# Output of a DFT surrogate for possibly hypothetical materials (not first-principles results)

ML-DFT (r2SCAN) run on MgZnSn2As4 in I-4, no. 82 finished: maximum longitudinal piezoelectric stress coefficient = 0.04 C/m2